Estimates for ideal, clean interfaces

Crystal  Theory  Remark  Work per unit area to separate the interface into two free surfaces [J/m^2]
Cu2SnTe3(010) grown on silver aluminum telluride (110)  surrogate r2SCAN+rVV10  this method failed a lab check: work of separation  0.82